Properties predicted by machine learning for possibly hypothetical materials (not calculations).

When monoclinic Ga6Sr2Ba3Si4Ge6 in C2/m, #12 is calculated with ML-r2SCAN, the G is 36.5 GPa.
When dehydrated K-natrolite (Al2K2Si3O10) is calculated with ML-r2SCAN, the electron effective mass m* is 0.49 m_0.
We ran ML-r2SCAN on an amorphous SiO2–HfO2 dielectric stack incorporating a layer of Cs–W–O with cation fractions of 75% Cs and 25% W (remark: a learned potential made the glass; this method failed a lab check; the HfO2 is largely crystalline) and found that its ΔV_th is -1.724 V.
We ran ML-r2SCAN on RuSi in C2/m and found that its B_0 is 243 GPa.